ML-r2SCAN gives the platinum gold silicide PtAuSi [R-3m, No. 166] an interband ε2 (2 eV) of 15.